- Sb2Mo3O12 (No. 60): ML-HSE (remark: without LO-TO splitting) maximum zone-center phonon frequency (no LO-TO splitting) 1044 cm^-1
- La0.5Bi0.5LuO3/KTaO3 heterojunction (substrate: Ba0.5Sr0.5HfO3(001)): an ML model of a dielectric-dependent hybrid+SOC (remark: this method failed a lab check) valence band step from KTaO3 to La0.5Bi0.5LuO3 0.7 eV
- β-Al0.75In0.5Ga0.75O3/β-AlIn0.25Ga0.75O3 heterojunction (substrate: β-Al0.5In0.5GaO3(001)): an ML model of a dielectric-dependent hybrid+SOC (remark: this method failed a lab check) valence band step from β-AlIn0.25Ga0.75O3 to β-Al0.75In0.5Ga0.75O3 0.2 eV
- glassy SiO2-Al2O3-GeO2-ZrO2 (18.5 mol% GeO2, 14.1 mol% ZrO2 and 8.7 mol% Al2O3, balance SiO2): ML-r2SCAN with HSE06's shift (remark: a learned potential made the glass; this method failed a lab check) predicted Tauc gap 5.9 eV
- crystalline Nb3TiN4 on amorphous HfO2: ML-r²SCAN (remark: a learned potential made the glass) work of adhesion W_ad for rigid separation 2.0 J/m²
- Ag3Cu2Se10 (No. 18), diffusion of interstitial Ag, path: the easiest: ML-r2SCAN on a learned potential's paths activation barrier for hopping 0.2 eV
- RhZr3 (No. 223), Rh_Zr–Zr_Rh double antisite, charge: 0: ML-r²SCAN energy cost of swapping two nearby atoms 1.3 eV
- Sc (No. 229), Cu as a dilute alloying solute: ML-r²SCAN E_sol relative to the pure solute element 0.1 eV